Surrogate-model predictions

1. wurtzite AlN (P63mc), Ge on Al's site next to Ta on Al's site: estimated DFT-HSE06 (remark: shallow levels aren't counted) E(3+/2+) - E_VBM 2.98 eV
2. wurtzite gallium nitride, native Ga interstitial next to Y substituting for Ga (Gaᵢ–Y_Ga): ML-DFT-HSE06 (remark: shallow levels aren't counted) E(1+/1-) - E_VBM 3.1 eV
3. anatase titanium dioxide (No. 141), Ca substituting for Ti next to Ag substituting for Ti (Ca_Ti–Ag_Ti): ML-predicted DFT-HSE06 (remark: shallow levels aren't counted) E(1-/3-) - E_VBM 1.49 eV
4. zinc blende gallium arsenide, Te substituting for As next to Mo substituting for Ga (Te_As–Mo_Ga): estimated DFT-HSE06 (remark: shallow levels aren't counted) E(2+/1+) - E_VBM 0.37 eV
5. α-alumina, O vacancy next to Sc substituting for Al (V_O–Sc_Al): ML-DFT-HSE06 (remark: shallow levels aren't counted) E(1+/0) - E_VBM 4.02 eV
6. ZnTe (F-43m), Al on Zn's site next to Cl on Te's site: ML-DFT-HSE06 (remark: shallow levels aren't counted) E(2+/0) - E_VBM 1.31 eV
7. cubic Sc2O3 (Ia-3), Al on Sc's site next to Ga on O's site: surrogate DFT-HSE06 (remark: shallow levels aren't counted) E(1-/2-) - E_VBM 4.73 eV
8. disilicon dinitride oxide (No. 36), Mg substituting for Si next to B substituting for Si (Mg_Si–B_Si): estimated DFT-HSE06 (remark: shallow levels aren't counted) E(1-/2-) - E_VBM 2.19 eV
9. zinc blende silicon carbide, antisite Si on the C sublattice next to Bi substituting for C (Si_C–Bi_C): ML-predicted DFT-HSE06 (remark: shallow levels aren't counted) E(3+/2+) - E_VBM 0.09 eV
10. c-boron nitride, Cr in an interstitial position next to Nb substituting for B (Crᵢ–Nb_B): estimated DFT-HSE06 (remark: shallow levels aren't counted) E(3+/2+) - E_VBM 1.54 eV
11. diamond cubic silicon, Co in an interstitial position next to a lattice vacancy (Coᵢ–V_Si): surrogate DFT-HSE06 (remark: shallow levels aren't counted) E(0/1-) - E_VBM 0.68 eV
12. HfO2 (Pca21), S on O's site next to Si on Hf's site: ML-predicted DFT-HSE06 (remark: shallow levels aren't counted) E(4+/2+) - E_VBM 1.85 eV